Properties predicted by machine learning for materials that may not exist.

## Nb$_{3}$IrS$_{8}$ homobilayer
ML-r²SCAN+rVV10 results
remark: this method failed a lab check
work of separation: 0.354 J/m^2